Surrogate-model predictions

When the Pd-on-Si substitution adjacent to one Sb atom in place of a host Si atom in diamond cubic Si (Fd-3m) is calculated with ML-predicted HSE06 (remark: shallow levels aren't counted), the location of ε(+1/0) above the valence band edge is 0.52 eV.

We ran ML-estimated HSE06 on Cu at an interstitial site adjacent to a single C interstitial in sapphire (Al2O3) (remark: shallow levels aren't counted) and found that its transition level above valence band (-1/-3) is 7.83 eV.

We ran ML-HSE06 on the nearest-neighbour configuration of one N atom in an interstitial position and As on the Si sublattice in α-quartz SiO2 (P3221) (remark: shallow levels aren't counted) and found that its location of ε(+1/0) above the valence band edge is 1.76 eV.

When a vanadium interstitial defect neighboring a substitutional strontium impurity at the hafnium site in polar orthorhombic hafnium oxide (Pca2_1, orthorhombic) is calculated with estimated HSE (remark: shallow levels aren't counted), the charge-state transition level (4-/5-) referenced to the VBM is 6.06 eV.